# Predictions of a model fitted to DFT for possibly hypothetical materials

When the SrZrO3–KNb0.5Ta0.5O3 heterointerface, strained to La0.5Bi0.5Al0.5Sc0.5O3 (001) is calculated with an ML model of a dielectric-dependent hybrid with spin–orbit coupling (remark: this method failed a lab check), the conduction band offset of KTa0.5Nb0.5O3 with respect to SrZrO3 is -2.29 eV.
We ran ML-r2SCAN on Ta3Ru on amorphous SiO2 (remark: a learned potential made the glass; this method failed a lab check) and found that its metal gate effective work function is 4.05 eV.
We ran ML-r2SCAN on tetragonal Ti2Si (space group I4/mmm) and found that its average linear thermal expansion coefficient at room temperature is 7.8 ×10⁻⁶ K⁻¹.
When Au(001) on CaTiO3(100) (orthorhombic perovskite structure) is calculated with ML-r2SCAN+rVV10 (remark: this method failed a lab check), the work of separation is 0.77 J m-2.
When Mg2MnIrO6 (space group C2/m) is calculated with ML-r2SCAN+U, the formation energy is -2.01 eV/atom.
We ran ML-r2SCAN on the (100) surface of TaRu2Au (space group P4/mmm) and found that its specific surface energy is 2.49 J m-2.
We ran ML-r2SCAN with HSE06 band edges on Nb5Sb4/CdSe(0001) (remark: this method failed a lab check) and found that its n-SBH is -0.18 eV.
When tetragonal SnZnP2 (space group I-42d) is calculated with ML-r2SCAN, quasi-harmonic to first order, the mean linear thermal expansion coefficient at room temperature from r2SCAN is 6.1 ×10⁻⁶ K⁻¹.